ML estimates for real and hypothetical materials (not calculations)

We ran ML-r2SCAN on cubic Ac1 Ca1 Pt4 in #216 and found that its bulk modulus B0 is 145 GPa.